The following values are all machine-learning estimates of the named functional's results, rather than calculations or measurements. Some random noise has been added.

ML-estimated r2SCAN predicts the energy of segregation (dopant at the optimal interface site minus dopant in the semiconductor) for an interstitial Zn atom at the interface of RhO2 on Ge(111) (remark: an idealized interface) to be -3.0 eV.
Modelling germanium containing the H_i defect attached to the vacancy-centred Se3V cluster (remark: all defects neutral) with ML-estimated HSE06, one finds that the interstitial trapping energy is 2.00 eV.
For Rh(111) on antifluorite-type Li2O(111) with N at 0.54 monolayer coverage between them (remark: not checked against measurements), the ML-estimated r2SCAN work of separation after relaxation is 0.6 J/m2.
Turning to the first-neighbour pair formed by the As vacancy and substitutional Ru on the In site in In0.5Ga0.5As, with In and Ga in alternate (001) planes (the real alloy is mostly random), the ML-estimated HSE06 association energy (energy released on pairing, with all species neutral) amounts to 0.0 eV.
According to ML-estimated HSE06, the neutral complex binding energy for Cl at a site normally held by As and the Mg_In substitutional defect on neighbouring sites in InGaAs2 equals about 1.5 eV.
The entry for Al at an interstitial site at the plane of contact between V and Si(110) (remark: an idealized interface) records the ML-estimated r2SCAN interfacial segregation energy (energy at the preferred interface site, taking the semiconductor interior as zero) as about -2.8 eV.
Modelling the Pt3Si/SiGe(001) heterointerface hosting one Ni atom in an interstitial position (remark: an idealized interface) with ML-estimated r2SCAN, one finds that the segregation energy is -1.3 eV.
With ML-estimated HSE06, the pair binding energy (neutral charge states, negative if unbound) for rutile TiO2 containing one Hf atom in an interstitial position and interstitial Cr as nearest neighbours is about -1.05 eV.
Density functional theory with ML-estimated r2SCAN puts the relaxed separation work (lower of the values for leaving the impurity on the film or on the substrate) for Rh(001) on SiC(10-10) (4H structure) with 12.9 atoms of F per square nanometre where the two meet (remark: not checked against measurements) at 0.27 J/m2.
Question: For a substitutional N atom at the junction of NbGe2 and Ge(110) (remark: an idealized interface), what is the segregation energy in ML-estimated r2SCAN? Answer: about -2.18 eV.
Estimated incremental binding energy (separate cluster and interstitial minus the combined complex, all neutral) for a single Sn4V defect in Ge after capturing a single O interstitial (ML-estimated HSE06): about 1.36 eV.
For an interstitial W atom sitting between the ErAs film and the Si(001) surface (remark: an idealized interface), the bulk-to-interface transfer energy (dopant energy at the best interface site minus that in the semiconductor) at the ML-estimated r2SCAN level of theory is -1.8 eV.
With exchange and correlation described by ML-estimated HSE06, the pair binding energy for a pair of adjacent defects in ZnTe (F-43m) comprising a single Pt interstitial and one Ru atom in an interstitial position (remark: all defects neutral) is 0.84 eV.
Within the ML-estimated HSE06 approximation, the stepwise interstitial binding energy for a vacancy decorated with one Sn on adjacent substitutional sites in Ge after capturing Ta at an interstitial site (remark: all defects neutral) takes the value about 3.0 eV.
